According to ML-r2SCAN+rVV10, AuSn₄As₃ (R3m, no. 160) has a minimum principal-axis bare plasma energy ħω_p,min of 1.46 eV. According to ML-r2SCAN, Pb5W7O25 (R-3m) has a minimum principal-axis bare plasma energy ħω_p,min of 1.03 eV. According to ML-r2SCAN, Pd6Zn2Si (P-62m) has a minimum principal-axis bare plasma energy ħω_p,min of 5.05 eV. According to ML-r2SCAN, YCo₃Mg₉ (C2/m, no. 12) has a minimum principal-axis bare plasma energy ħω_p,min of 2.92 eV. At the ML-r2SCAN level, LaTeAuZn₅ (Cmmm, no. 65) shows a minimum principal-axis bare plasma energy ħω_p,min of 2.52 eV. At the ML-r2SCAN level, Y2GaMg (P21/m) shows a minimum principal-axis bare plasma energy ħω_p,min of 2.15 eV. According to ML-r2SCAN, CaLa₂YMg₁₂ (R3̄m, no. 166) has a minimum principal-axis bare plasma energy ħω_p,min of 3.07 eV. According to ML-r2SCAN, Ca2Hf2Ga2Si8Pd3Au3 (P-4m2) has a minimum principal-axis bare plasma energy ħω_p,min of 1.91 eV.